SrNi5W2O12 [R3, rhombohedral]; ML-DFT-HSE06; electronic permittivity: 4.68
Ca9Mn2Ga2GeN12 [P-1, triclinic]; ML-DFT-r2SCAN; predicted band gap: 0.59 eV